crystal  theory  remark  DC dielectric constant
amorphous Zr67Ba33 oxide  ML-r²SCAN  a learned potential made the glass  18.9
amorphous Zr63Ni37 oxide  ML-r²SCAN  a learned potential made the glass  21.2
amorphous Ge52Al28Ni13La7 oxide  ML-r²SCAN  a learned potential made the glass  9.5
melt-quenched amorphous Si0.91Nb0.09O0.4N1.09  ML-r²SCAN  a learned potential made the glass  8.7
melt-quenched amorphous Si0.44Al0.36Hf0.13B0.07O1.03N0.51  ML-r²SCAN  a learned potential made the glass  8.6
amorphous La56Hf44 oxide  ML-r²SCAN  a learned potential made the glass  22.8
amorphous P82Ga18 oxide  ML-r²SCAN  a learned potential made the glass  5.13
amorphous La47H53 at 1.881 g/cm³  ML-r²SCAN  a learned potential made the glass  16.0
amorphous B83Mg11Si6 oxynitride with 62% N  ML-r²SCAN  a learned potential made the glass  5.89
melt-quenched amorphous B0.59W0.41O1.81N0.2  ML-r²SCAN  a learned potential made the glass  7.32
melt-quenched amorphous (ZnO)0.74(Ga2O3)0.105(SnO2)0.155  ML-r²SCAN  a learned potential made the glass  13.1
amorphous Y40Ni36Pb24 oxide  ML-r²SCAN  a learned potential made the glass  18.1
melt-quenched amorphous Si0.47Al0.29Hf0.24O1.26N0.4  ML-r²SCAN  a learned potential made the glass  9.4
melt-quenched amorphous (SiO2)0.671(Al2O3)0.156(HfO2)0.173  ML-r²SCAN  a learned potential made the glass  6.08
melt-quenched amorphous (SnO2)0.758(In2O3)0.205(Al2O3)0.037  ML-r²SCAN  a learned potential made the glass  14.9
melt-quenched amorphous (Ga2O3)0.457(SnO2)0.425(Ta2O5)0.118  ML-r²SCAN  a learned potential made the glass  13.4